Output of a DFT surrogate for known or invented materials:

monolayer h-BN on Mo(110) was studied in ML-r2SCAN+rVV10 with HSE06 band edges (remark: this method failed a lab check), where its electron barrier equals 2.07 eV. Within ML-r2SCAN+rVV10 with HSE06 band edges, 1L WSSe (S side down) on a NiTe₂ electrode (remark: this method failed a lab check) is found to have an electron barrier of 0.64 eV.